Properties predicted by machine learning

Compound, Method, Remark, CBO (LaGa0.5In0.5O3 relative to BiScO3) [eV]
BiScO3/LaGa0.5In0.5O3 on KTaO3(001), an ML model of a dielectric-dependent hybrid + spin-orbit coupling, this method failed a lab check, 0.91